Estimates from a network trained on simulations for real and hypothetical materials (not calculations).

At the ML-r²SCAN level, Hf6Co2Rh4Au3 in Cm, #8 shows a plasma frequency of 2.57 eV.
According to ML-r2SCAN+rVV10, Si6H6BFO2 in P2_1/c, #14 has a mean electron effective mass of 1.29 m_e.
At the ML-r²SCAN level, amorphous Al58Mo23Ti12B7 (remark: a learned potential made the glass) shows a formation energy of -0.10 eV/atom.
According to ML-r²SCAN, a Ti2AlC/ZnS(110) Schottky junction has an interface energy of -0.82 J/m².